A fitted model's guesses for materials that may not exist.

SiO2/HfO2 (amorphous, dipole layer: Sr oxide, cation dose: 3.6×10¹⁴/cm²) was studied in ML-r2SCAN (remark: a learned potential made the glass; this method failed a lab check; the HfO2 is largely crystalline), where its ΔV_th equals -1.148 V.

Within ML-r2SCAN with HSE06 band edges, Al on Si's site in Ti2Pt2SnSi [Pm] (remark: further charges may be stable) is found to have an E(0/1-) - E_VBM of 0.01 eV.

Within ML-r2SCAN, Ba4Sm6O13 [Iba2] is found to have a low-frequency dielectric constant of 21.4.

Within ML-HSE06, K2SnP2 [Ibam] is found to have a predicted band gap of 2.11 eV.

Si15AlC16 [P3m1] was studied in ML-r2SCANh, where its predicted band gap equals 0.12 eV.

Within ML-r2SCAN, the (11-1) surface of BaBeF4 [P21/c] is found to have a specific surface energy of 0.43 J/m².

the GaAs1−xPx (x = 0.4375)/AlSb heterojunction, strained to InP (110) was studied in ML-HSE06 + spin-orbit coupling (remark: this method failed a lab check), where its valence band step from AlSb to GaAs0.5625P0.4375 equals -0.44 eV.

The neutral V_Ge defect in Nb2GeSb2 [P4/mbm] (Ge-rich conditions) was studied in ML-r2SCAN, where its ΔE_f equals 1.13 eV.

Within ML-r2SCAN with HSE06's shift, a-Hf-Bi-Si-O-N (cation ratio Hf:Bi:Si = 46:38:16, N/(N+O) = 0.21) (remark: a learned potential made the glass; this method failed a lab check) is found to have a predicted Tauc bandgap E_g of 3.26 eV.

Within ML-RPBE, the (001) surface of HfNiP2 [I4/mmm] is found to have a RPBE ΔE_ads(*N) of 0.00 eV.

Within ML-r2SCAN, YCu2/O-terminated diamond(100) is found to have an interfacial energy σ of -5.21 J/m².

Within ML-r2SCAN, CsHo3Sb5 [P6/mmm] is found to have a G of 15.4 GPa.

Within ML-r2SCAN+rVV10, Ba2BiInS5 [Cmc21] (remark: without LO-TO splitting) is found to have a highest Γ-point phonon frequency of 343 cm^-1.

Within an ML model of a learned potential, a-Si-Al-O-N (cation ratio Si:Al = 54:46, N/(N+O) = 0.37) is found to have a mass density of 2.79 g cm⁻³.

Sr2GeS4 [Pm] was studied in ML-r2SCANh (remark: without LO-TO splitting), where its highest Γ-point phonon frequency equals 425 cm^-1.

The (110) surface of K4Ba2SiSb4 [Cmc21] was studied in ML-r2SCAN+rVV10, where its specific surface energy equals 0.40 J/m².

PbMnO3 [I4132] was studied in ML-r2SCAN, where its formation enthalpy equals -1.60 eV atom⁻¹.

Within ML-r2SCAN, quasi-harmonic to first order, SrMgSc12Si3 [P4/nmm] is found to have an average linear CTE at 300 K (r2SCAN) of 11.0 10⁻⁶/K.

the In0.625Al0.3125Ga0.0625As0.75P0.25/In0.5Ga0.5P0.75Sb0.25 heterojunction, strained to GaAs (001) was studied in ML-HSE06 + spin-orbit coupling (remark: this method failed a lab check), where its conduction band step from In0.625Al0.3125Ga0.0625As0.75P0.25 to In0.5Ga0.5P0.75Sb0.25 equals 0.13 eV.

cubic Mg2Sn(110) deposited on orthorhombic La2TiO5(100) was studied in ML-r2SCAN+rVV10 with HSE06 band edges, where its valence band step from La2TiO5 to Mg2Sn equals 4.43 eV.

Within ML-r2SCAN with HSE06 band edges, ScAg/AlGaSb2(110) (remark: this method failed a lab check) is found to have an n-type barrier height of 0.26 eV.

Within ML-r2SCAN+rVV10 with HSE06 band edges, the Li_Sr defect in Sr3BiN [Pm-3m] (remark: further charges may be stable) is found to have an E(1+/0) - E_VBM of 0.01 eV.

Within ML-HSE06, Ba2Ge2Se5 [Pnma] is found to have a predicted band gap of 2.00 eV.

Within ML-r2SCAN with HSE06 band edges, MoNi4/GaN(0001) (remark: this method failed a lab check) is found to have an n-type barrier height of 1.17 eV.

WSSe monolayer (Se side down)/Ir(111) was studied in ML-r2SCAN+rVV10, where its work of separation without relaxation equals 0.98 J/m².

Ir8Sn [I4/mmm] was studied in ML-r2SCAN, where its formation enthalpy equals 0.04 eV atom⁻¹.

Within ML-r2SCAN+rVV10, a-Si-Mg-O-N (cation ratio Si:Mg = 85:15, N/(N+O) = 0.59) (remark: a learned potential made the glass) is found to have a mass density of 2.85 g cm⁻³.

Within ML-r2SCAN, the (10-11) face of NaMg13Te7S7 [R3] is found to have a specific surface energy of 0.46 J/m².

Within ML-r2SCAN, calcium pyroborate [P-1] is found to have a m_e* of 0.58 m_0.

SrLa2Mg [Pnna] was studied in ML-r2SCAN, where its unscreened plasma frequency equals 1.86 eV.

Within ML-r2SCAN, the (112) face of Tc2PdPt8 [C2/m] is found to have a vacuum work function of 5.43 eV.

Within ML-r2SCAN, TaAl3/ZnS(001) is found to have an interfacial energy σ of 0.89 J/m².